According to ML-DFT (r2SCAN), GaSbSi (P-62m, no. 189) has a phonon free energy F_ph(298 K) of -18 meV/atom.
At the ML-DFT (r2SCAN) level, C₃Nb₂Zr (P-3m1, no. 164) shows a phonon free energy F_ph(298 K) of 48 meV/atom.